{"formula": "ThTaN3", "sg": "R-3c", "xc": "ML-r²SCAN", "ion-clamped dielectric constant (r²SCAN)": 12.1}
{"formula": "Ta3SBr3Cl4", "sg": "P3m1", "xc": "ML-HSE", "predicted energy band gap [eV]": 1.69}
{"formula": "SrBi2Ta2O9(110) (Cmc2_1) on Pd3P2S8(0001) (P-3m1)", "xc": "ML-r2SCAN+rVV10 with HSE06 band edges", "valence band offset of the film with respect to the substrate [eV]": 0.19}
{"formula": "NaBr(100) (Fm-3m) on RbCl(100) (Fm-3m)", "xc": "ML-r2SCAN+rVV10 with HSE06 band edges", "valence band offset of the film with respect to the substrate [eV]": 0.82}
{"formula": "Nb3Rh contact on Ge(110)", "xc": "ML-r²SCAN", "interfacial energy [J/m^2]": 0.49}
{"formula": "Cs2Rb2P2S7", "sg": "P21", "xc": "ML-r²SCAN", "predicted energy band gap [eV]": 2.82}
{"formula": "Ba2Hf3Sb4", "sg": "Ibam", "xc": "ML-r²SCAN", "formation energy from the elements [eV per atom]": -0.82}
{"formula": "Ba8Hf3Ti5O24", "sg": "R-3m", "xc": "ML-r²SCAN", "remark": "without LO-TO splitting", "highest Γ-point phonon frequency [1/cm]": 823}